Estimates from a network trained on simulations for real and hypothetical materials (not simulated directly):

ML-DFT-r2SCAN run on Sc4PtSe in Pnma, (101) surface finished: E_vac − EF = 3.21 eV